According to ML-r2SCAN+U, Ir1 Ni3 O5 (space group Pm) has a transverse elastic wave velocity vt of 3.1 km s⁻¹. According to ML-DFT (r2SCAN), ZrTi2Ni2Pd3Rh (space group I-43m) has a transverse elastic wave velocity vt of 2.4 km s⁻¹. At the ML-DFT (r2SCAN) level, Co3 Si2 Th1 (space group P6/mmm) shows a transverse elastic wave velocity vt of 3.4 km s⁻¹. At the ML-DFT (r2SCAN) level, Zr5Y4Al (space group P4/mmm) shows a transverse elastic wave velocity vt of 2.6 km s⁻¹. At the ML-DFT (r2SCAN) level, Li1 O2 Pr1 (space group Pnma) shows a transverse elastic wave velocity vt of 3.2 km s⁻¹. According to ML-r2SCAN+rVV10, C5H5ClCuTc3O2 (space group P21/c) has a transverse elastic wave velocity vt of 2.0 km s⁻¹. At the ML-DFT (r2SCAN) level, CePd2GeSi (space group I4mm) shows a transverse elastic wave velocity vt of 2.5 km s⁻¹. According to ML-r2SCAN+rVV10, MgGeSb2 (space group I-42d) has a transverse elastic wave velocity vt of 2.1 km s⁻¹. According to ML-DFT (r2SCAN), Au2 C5 P1 Ti6 Zr4 (space group Cm) has a transverse elastic wave velocity vt of 3.5 km s⁻¹. According to ML-DFT (r2SCAN), Mg4 Pd1 Ru3 (space group Pmmm) has a transverse elastic wave velocity vt of 3.0 km s⁻¹. At the ML-DFT (r2SCAN) level, Ca3 Gd1 Rh6 Sn12 (space group Pmma) shows a transverse elastic wave velocity vt of 2.3 km s⁻¹. According to ML-DFT (r2SCAN), C8 Cu2 In16 La1 Si14 Y7 (space group Amm2) has a transverse elastic wave velocity vt of 3.0 km s⁻¹. According to ML-DFT (r2SCAN), Al3 Mg1 Mn2 Ru6 (space group P63/mmc) has a transverse elastic wave velocity vt of 3.2 km s⁻¹. According to ML-DFT (r2SCAN), Ge3 Pd1 Zr2 (space group Pmm2) has a transverse elastic wave velocity vt of 2.5 km s⁻¹. According to ML-DFT (r2SCAN), Y7Zr4Zn2Ga3Ni8 (space group R3m) has a transverse elastic wave velocity vt of 2.4 km s⁻¹. According to ML-DFT (r2SCAN), Nb1 O5 Rb5 (space group C2/c) has a transverse elastic wave velocity vt of 1.7 km s⁻¹. At the ML-DFT (r2SCAN) level, Au1 Cu6 V1 (space group P4/mmm) shows a transverse elastic wave velocity vt of 2.2 km s⁻¹. According to ML-DFT (r2SCAN), Al3 Br2 F1 O3 (space group P-6m2) has a transverse elastic wave velocity vt of 3.1 km s⁻¹. At the ML-DFT (r2SCAN) level, Al3 Hf2 In6 Rh6 Zr4 (space group Pmmm) shows a transverse elastic wave velocity vt of 2.6 km s⁻¹. According to ML-DFT (r2SCAN), Ga4 Si3 Sr3 V2 Zn3 (space group P-3m1) has a transverse elastic wave velocity vt of 3.0 km s⁻¹. According to ML-DFT (r2SCAN), Sr5Al3 (space group I4/mcm) has a transverse elastic wave velocity vt of 2.1 km s⁻¹. At the ML-DFT (r2SCAN) level, Be3 La4 Pd2 V2 Zn3 (space group R-3m) shows a transverse elastic wave velocity vt of 2.1 km s⁻¹. According to ML-DFT (r2SCAN), Ba3 Pd2 Ru1 (space group P4/mmm) has a transverse elastic wave velocity vt of 1.5 km s⁻¹. At the ML-DFT (r2SCAN) level, Ir1 Nb1 Pt1 Ru1 W2 (space group Pmmm) shows a transverse elastic wave velocity vt of 3.1 km s⁻¹.